Surrogate-model predictions

rutile GeO2, Ba_Ge-Cr_i complex by surrogate HSE06 (remark: shallow levels aren't counted) -> transition level ε(+/0) measured from the VBM 2.08 eV
monoclinic HfO2, W_Hf-Cr_i complex by estimated HSE06 (remark: shallow levels aren't counted) -> transition level ε(−/2−) measured from the VBM 4.99 eV